Machine-learning estimates for possibly hypothetical materials (not calculations).

β-AlIn0.5Ga0.5O3/β-Al0.75Ga1.25O3 interface on a (010) β-Al0.5In0.5GaO3 substrate
functional: an ML model of a dielectric-dependent hybrid with spin–orbit coupling
remark: this method failed a lab check
valence-band edge of β-AlIn0.5Ga0.5O3 above that of β-Al0.75Ga1.25O3: -0.12 eV

BiAl0.5Lu0.5O3/SrZrO3 interface on a (001) SrTiO3 substrate
functional: an ML model of a dielectric-dependent hybrid with spin–orbit coupling
remark: this method failed a lab check
valence-band edge of BiAl0.5Lu0.5O3 above that of SrZrO3: 1.02 eV

La0.5Y0.5InO3/LaLuO3 interface on a (001) KNbO3 substrate
functional: an ML model of a dielectric-dependent hybrid with spin–orbit coupling
remark: this method failed a lab check
valence-band edge of La0.5Y0.5InO3 above that of LaLuO3: -0.29 eV

PbSnO3/PbTiO3 on PbSnO3(001)
functional: an ML model of a dielectric-dependent hybrid with spin–orbit coupling
remark: this method failed a lab check
valence-band edge of PbSnO3 above that of PbTiO3: -0.46 eV

PbTiO3/Sr0.5Pb0.5SnO3 interface on a (001) K0.5Na0.5TaO3 substrate
functional: an ML model of a dielectric-dependent hybrid with spin–orbit coupling
remark: this method failed a lab check
valence-band edge of PbTiO3 above that of Sr0.5Pb0.5SnO3: 0.57 eV

β-AlIn0.5Ga0.5O3/β-Al0.5In0.5GaO3 interface on a (001) β-Al0.5In0.5GaO3 substrate
functional: an ML model of a dielectric-dependent hybrid with spin–orbit coupling
remark: this method failed a lab check
valence-band edge of β-AlIn0.5Ga0.5O3 above that of β-Al0.5In0.5GaO3: -0.23 eV

Sr0.5Pb0.5SnO3/AgTaO3 interface on a (001) Ba0.5Ca0.5HfO3 substrate
functional: an ML model of a dielectric-dependent hybrid with spin–orbit coupling
remark: this method failed a lab check
valence-band edge of Sr0.5Pb0.5SnO3 above that of AgTaO3: -0.11 eV

β-AlGaO3/β-Al0.75In0.5Ga0.75O3 on β-Ga2O3(−201)
functional: an ML model of a dielectric-dependent hybrid with spin–orbit coupling
remark: this method failed a lab check
valence-band edge of β-AlGaO3 above that of β-Al0.75In0.5Ga0.75O3: -0.48 eV

β-Al0.5Ga1.5O3/β-Al1.25In0.25Ga0.5O3 on β-AlIn0.25Ga0.75O3(010)
functional: an ML model of a dielectric-dependent hybrid with spin–orbit coupling
remark: this method failed a lab check
valence-band edge of β-Al0.5Ga1.5O3 above that of β-Al1.25In0.25Ga0.5O3: 0.22 eV

LaScO3/BaTi0.25Ge0.75O3 on NdScO3(001)
functional: an ML model of a dielectric-dependent hybrid with spin–orbit coupling
remark: this method failed a lab check
valence-band edge of LaScO3 above that of BaTi0.25Ge0.75O3: -0.14 eV

LaScO3/SrZr0.75Sn0.25O3 on BaGeO3(001)
functional: an ML model of a dielectric-dependent hybrid with spin–orbit coupling
remark: this method failed a lab check
valence-band edge of LaScO3 above that of SrZr0.75Sn0.25O3: 0.66 eV

Ba0.5Ca0.5Hf0.25Sn0.75O3/Sr0.5Pb0.5HfO3 interface on a (001) NdScO3 substrate
functional: an ML model of a dielectric-dependent hybrid with spin–orbit coupling
remark: this method failed a lab check
valence-band edge of Ba0.5Ca0.5Hf0.25Sn0.75O3 above that of Sr0.5Pb0.5HfO3: -1.54 eV

PbZrO3/La0.5Bi0.5Al0.25In0.75O3 interface on a (001) NaTaO3 substrate
functional: an ML model of a dielectric-dependent hybrid with spin–orbit coupling
remark: this method failed a lab check
valence-band edge of PbZrO3 above that of La0.5Bi0.5Al0.25In0.75O3: 0.20 eV

Sr0.5Pb0.5Sn0.5Ti0.5O3/LaGaO3 on GdScO3(001)
functional: an ML model of a dielectric-dependent hybrid with spin–orbit coupling
remark: this method failed a lab check
valence-band edge of Sr0.5Pb0.5Sn0.5Ti0.5O3 above that of LaGaO3: 0.79 eV

KTaO3/KTa0.25Nb0.75O3 interface on a (001) SrSnO3 substrate
functional: an ML model of a dielectric-dependent hybrid with spin–orbit coupling
remark: this method failed a lab check
valence-band edge of KTaO3 above that of KTa0.25Nb0.75O3: -0.16 eV

LaInO3/BaZrO3 interface on a (001) BaSnO3 substrate
functional: an ML model of a dielectric-dependent hybrid with spin–orbit coupling
remark: this method failed a lab check
valence-band edge of LaInO3 above that of BaZrO3: 0.44 eV

BiInS3/AgTa0.25Sb0.75O3 interface on a (001) PbSn0.5Ti0.5O3 substrate
functional: an ML model of a dielectric-dependent hybrid with spin–orbit coupling
remark: this method failed a lab check
valence-band edge of BiInS3 above that of AgTa0.25Sb0.75O3: -0.04 eV

SrSnO3/LaAl0.25Sc0.75O3 on SrTiO3(001)
functional: an ML model of a dielectric-dependent hybrid with spin–orbit coupling
remark: this method failed a lab check
valence-band edge of SrSnO3 above that of LaAl0.25Sc0.75O3: -0.82 eV

Na0.5Ag0.5TaO3/NaTaO3 interface on a (001) CaSnO3 substrate
functional: an ML model of a dielectric-dependent hybrid with spin–orbit coupling
remark: this method failed a lab check
valence-band edge of Na0.5Ag0.5TaO3 above that of NaTaO3: 0.72 eV

β-Al0.75In0.25GaO3/β-Al1.5In0.25Ga0.25O3 interface on a (001) β-Ga2O3 substrate
functional: an ML model of a dielectric-dependent hybrid with spin–orbit coupling
remark: this method failed a lab check
valence-band edge of β-Al0.75In0.25GaO3 above that of β-Al1.5In0.25Ga0.25O3: 0.27 eV

KTaO3/Ba0.5Ca0.5TiO3 interface on a (001) BaSnO3 substrate
functional: an ML model of a dielectric-dependent hybrid with spin–orbit coupling
remark: this method failed a lab check
valence-band edge of KTaO3 above that of Ba0.5Ca0.5TiO3: -0.20 eV

β-Al0.5In0.25Ga1.25O3/β-Al1.25Ga0.75O3 on β-Al0.5Ga1.5O3(−201)
functional: an ML model of a dielectric-dependent hybrid with spin–orbit coupling
remark: this method failed a lab check
valence-band edge of β-Al0.5In0.25Ga1.25O3 above that of β-Al1.25Ga0.75O3: 0.49 eV

Sr0.5Pb0.5TiO3/AgSbO3 interface on a (001) SrTiO3 substrate
functional: an ML model of a dielectric-dependent hybrid with spin–orbit coupling
remark: this method failed a lab check
valence-band edge of Sr0.5Pb0.5TiO3 above that of AgSbO3: 0.53 eV

NaTaO3/BaHf0.25Ge0.75O3 interface on a (001) SrTiO3 substrate
functional: an ML model of a dielectric-dependent hybrid with spin–orbit coupling
remark: this method failed a lab check
valence-band edge of NaTaO3 above that of BaHf0.25Ge0.75O3: -0.36 eV

β-Ga2O3/β-Al0.75In0.5Ga0.75O3 interface on a (−201) β-In0.25Ga1.75O3 substrate
functional: an ML model of a dielectric-dependent hybrid with spin–orbit coupling
remark: this method failed a lab check
valence-band edge of β-Ga2O3 above that of β-Al0.75In0.5Ga0.75O3: -0.20 eV

AgNbO3/Sr0.5Pb0.5Zr0.5Sn0.5O3 interface on a (001) Ba0.5Pb0.5TiO3 substrate
functional: an ML model of a dielectric-dependent hybrid with spin–orbit coupling
remark: this method failed a lab check
valence-band edge of AgNbO3 above that of Sr0.5Pb0.5Zr0.5Sn0.5O3: 0.05 eV

BiAl0.75Sc0.25O3/La0.5Y0.5ScO3 on PbSn0.5Ti0.5O3(001)
functional: an ML model of a dielectric-dependent hybrid with spin–orbit coupling
remark: this method failed a lab check
valence-band edge of BiAl0.75Sc0.25O3 above that of La0.5Y0.5ScO3: 0.68 eV

β-Al0.75In0.5Ga0.75O3/β-Al0.25Ga1.75O3 interface on a (010) β-Al1.5In0.5O3 substrate
functional: an ML model of a dielectric-dependent hybrid with spin–orbit coupling
remark: this method failed a lab check
valence-band edge of β-Al0.75In0.5Ga0.75O3 above that of β-Al0.25Ga1.75O3: 0.02 eV

NaNbO3/Ba0.5Ca0.5ZrO3 interface on a (001) AgTaO3 substrate
functional: an ML model of a dielectric-dependent hybrid with spin–orbit coupling
remark: this method failed a lab check
valence-band edge of NaNbO3 above that of Ba0.5Ca0.5ZrO3: 0.32 eV

KTaO3/AgNbO3 interface on a (001) PbHf0.25Ti0.75O3 substrate
functional: an ML model of a dielectric-dependent hybrid with spin–orbit coupling
remark: this method failed a lab check
valence-band edge of KTaO3 above that of AgNbO3: -0.91 eV

PbTiO3/SrZr0.75Hf0.25O3 interface on a (001) BaSnO3 substrate
functional: an ML model of a dielectric-dependent hybrid with spin–orbit coupling
remark: this method failed a lab check
valence-band edge of PbTiO3 above that of SrZr0.75Hf0.25O3: 1.47 eV

CaSnO3/NaSbO3 interface on a (001) Ba0.5Ca0.5HfO3 substrate
functional: an ML model of a dielectric-dependent hybrid with spin–orbit coupling
remark: this method failed a lab check
valence-band edge of CaSnO3 above that of NaSbO3: -0.23 eV